Learned estimates of DFT results for real and hypothetical materials (not simulated directly).

[ML-hybrid DFT (HSE06)] Cs₂K₃Eu₃I₂Br₉ in I4/mmm, #139: estimated energy band gap = 2.9 eV
[ML-r²SCAN with HSE06 band edges] LaRu2 on BeTe(110) (remark: this method failed a lab check): barrier height ΦBn = 1.3 eV